Estimates for ideal, clean interfaces

With ML-r2SCAN+rVV10, we obtain for InGaP$_2$(100) [zincblende (110)]/tetragonal barium titanate (110) a work of separation of 1.23 J/m².